According to ML-r2SCAN+rVV10, Sr2NiAl in R3m has an elastic shear modulus of 7 GPa.